Machine-learning estimates for materials that may not exist:

ML-DFT (r2SCAN) run on BaMnRuP2 [I-4m2], P and Ru on each other's sites, charge: 0 finished: swap energy ΔE_swap for two nearby atoms = 3.32 eV
ML-DFT (r2SCAN) run on BaCrWO6 [C2], W and Cr on each other's sites, charge: 0 finished: swap energy ΔE_swap for two nearby atoms = 0.85 eV